# Predictions of a model fitted to DFT for known or invented materials

## Ge12TeSe2S9 (space group Pna2_1), (010) face
ML-r2SCAN+rVV10 results
surface energy: 0.3 J/m²

## Ga2Hg3Cu2S2Br6 (space group P-1), (-112) face
ML-r2SCAN meta-GGA results
surface energy: 0.1 J/m²

## Ca2BeO4 (space group I4_1/a), (110) face
ML-r2SCAN meta-GGA results
surface energy: 0.9 J/m²

## BeNi5Ge3 (space group P6_3/mcm), (10-12) face
ML-r2SCAN meta-GGA results
surface energy: 1.2 J/m²